Surrogate-model predictions

beta-Si3N4 [P63/m], nearest-neighbour pair of one Be atom in place of a host Si atom and the Y-on-Si substitution
functional: ML-HSE06
remark: shallow levels aren't counted
transition level above valence band (0/-1): 1.08 eV

polar orthorhombic HfO2, F on O's site next to P on Hf's site
functional: ML-HSE06
remark: shallow levels aren't counted
transition level above valence band (+2/0): 4.07 eV